Estimated by a model fitted to DFT

We ran ML-predicted HSE on the Ta_Hf–Li_i pair in baddeleyite-type hafnia and found that its binding energy of the complex (> 0 is attractive) for Ta_Hf′ + Li_i^× -> (Ta_Hf-Li_i)′ is 0.42 eV. When Ge_i diffusion in bixbyite yttria (Ia-3, No. 206) (+2 charge state) is calculated with ML-estimated HSE, the migration barrier is 1.56 eV. We ran ML-predicted HSE on the Lu_Al–Be_i pair in alpha-aluminum oxide (remark: shallow levels aren't counted) and found that its (−/0) CTL below the CBM is 0.07 eV. We ran ML-estimated r²SCAN on Sr migration by the vacancy mechanism in SiC (F-43m) (3C, on C's site, paired with a vacancy of C, charge +2) and found that its migration barrier is 5.46 eV. We ran ML-predicted HSE on the Re_In–Si_O pair in IGZO (InGaZnO4) (P2/m, No. 10) (ordered alloy phase) and found that its binding energy of the complex (> 0 is attractive) for neutral defects is 2.61 eV. We ran ML-HSE on the B_C–Si_C pair in carbon (C) (Fd-3m, No. 227) and found that its binding energy of the complex (> 0 is attractive) for Fermi level in the middle of the gap is -1.37 eV. When Cu on Zr's site next to Y on Zr's site in monoclinic ZrO2 (P21/c) is calculated with ML-predicted HSE, the binding energy of the complex (> 0 is attractive) for Cu_Zr^• + Y_Zr′ -> (Cu_Zr-Y_Zr)^× is 1.06 eV. When migration of the Hf_Si–V_Si pair in silicon (Si) (-1 charge state) is calculated with estimated r²SCAN, the migration barrier is 2.23 eV. When Al on In's site next to Ca on In's site in bixbyite In2O3 (Ia-3) is calculated with ML-estimated HSE (remark: shallow levels aren't counted), the (0/+) CTL below the CBM is 2.1 eV. When P on Sn's site next to interstitial Fe in rutile SnO2 (P42/mnm) is calculated with ML-predicted HSE, the binding energy of the complex (> 0 is attractive) for P_Sn^• + Fe_i^× -> (P_Sn-Fe_i)^• is 0.59 eV. We ran surrogate HSE on the Ge_Ga–Mn_Ga pair in gallium nitride (GaN) and found that its binding energy of the complex (> 0 is attractive) for Ge_Ga^• + Mn_Ga^× -> (Ge_Ga-Mn_Ga)^• is 0.09 eV. When the Se_As–Cu_i pair in gallium arsenide (GaAs) is calculated with surrogate HSE, the binding energy of the complex (> 0 is attractive) for Se_As^• + Cu_i′ -> (Se_As-Cu_i)^× is 0.58 eV. When Cu_i diffusion in hexagonal boron nitride (P63/mmc, No. 194) (-1 charge state) is calculated with ML-HSE, the migration barrier is 0.13 eV. We ran ML-estimated HSE on the Cl_N–Li_Al pair in aluminum nitride (AlN) and found that its binding energy of the complex (> 0 is attractive) for Fermi level at the valence band maximum is 0.96 eV. We ran estimated HSE on the Hf_Zn–V_Zn pair in zinc telluride (ZnTe) and found that its binding energy of the complex (> 0 is attractive) for Hf_Zn^× + V_Zn′′ -> (Hf_Zn-V_Zn)′′ is 0.26 eV. When F on Ge's site next to interstitial H in diamond-cubic Ge (Fd-3m) is calculated with ML-HSE (remark: shallow levels aren't counted), the (0/2+) CTL above the VBM is 0.3 eV. We ran ML-estimated HSE on the Zr_Zn–Cr_i pair in zinc oxide (ZnO) (remark: shallow levels aren't counted) and found that its (+/2+) CTL above the VBM is 2.44 eV. We ran surrogate HSE on Br on O's site next to interstitial Cr in beta-Ga2O3 (C2/m) and found that its binding energy of the complex (> 0 is attractive) for neutral defects is 0.1 eV. We ran ML-predicted HSE on interstitial vanadium diffusion in aluminum arsenide (AlAs) (neutral) and found that its migration barrier is 1.43 eV. When the Br_S–V_S pair in 2H-molybdenum disulphide (P63/mmc, No. 194) is calculated with ML-HSE, the binding energy of the complex (> 0 is attractive) for Br_S^• + V_S′ -> (Br_S-V_S)^× is 0.46 eV. We ran surrogate HSE on the B_Si–Mn_i pair in beta-silicon nitride (remark: shallow levels aren't counted) and found that its (+/2+) CTL above the VBM is 0.88 eV. We ran estimated HSE on the Hf_Si–N_O pair in sinoite (disilicon dinitride oxide) and found that its binding energy of the complex (> 0 is attractive) for Fermi level at the conduction band minimum is -1.06 eV. When the Sr_Hf–O_i pair in HZO (HfZrO4) (Pc, No. 7) (ordered alloy phase) is calculated with ML-HSE, the binding energy of the complex (> 0 is attractive) for Sr_Hf′′ + O_i′′ -> (Sr_Hf-O_i)′′′′ is 0.18 eV. We ran ML-predicted HSE on Cl on As's site next to La on Ga's site in CuAu-I ordered InGaAs2 (P-4m2) (an ordered alloy) and found that its binding energy of the complex (> 0 is attractive) for Cl_As^• + La_Ga^× -> (Cl_As-La_Ga)^• is 0.56 eV. When the C_O–P_Si pair in zircon-type hafnium silicate is calculated with ML-predicted HSE (remark: shallow levels aren't counted), the (+/3+) CTL above the VBM is 2.43 eV. When Ta_i diffusion in bixbyite scandia (Ia-3, No. 206) (neutral) is calculated with ML-r²SCAN, the migration barrier is 1.9 eV. When the F_i–N_i pair in quartz (silica) (P3221, No. 154) is calculated with estimated HSE (remark: shallow levels aren't counted), the (0/+) CTL above the VBM is 1.96 eV. When the Lu_W–P_Se pair in 2H-tungsten diselenide is calculated with ML-HSE, the binding energy of the complex (> 0 is attractive) for Lu_W^• + P_Se^× -> (Lu_W-P_Se)^• is 0.77 eV. When Ge_i diffusion in zinc-blende ZnS (F-43m, No. 216) (neutral) is calculated with estimated HSE, the migration barrier is 0.74 eV.